compound  space group  case  method  IP [eV]
Ba2AgO2F  R-3m, No. 166  (0001) slab, from the bulk band edges  ML-HSE06  5.35
SeOF2  P21, No. 4  (001) slab, from the bulk band edges  ML-HSE06  9.31
LaCl3  R-3c  (01-12) surface, from the bulk band edges  ML-HSE06  8.92
Tl(NO3)(OH)2  P21, No. 4  (10-1) slab, from the bulk band edges  ML-HSE06  8.65
Ca2Zr7O16  R-3  (11-23) surface, from the bulk band edges  ML-r²SCAN  6.82
Be2GaPN4  Pc  (110) surface, from the bulk band edges  ML-r²SCAN  6.62
Ca3HfZnS4O2  P-1  (010) surface, from the bulk band edges  ML-r²SCAN  5.47
CaPtF6  R-3  (11-26) surface, from the bulk band edges  ML-r²SCAN  8.34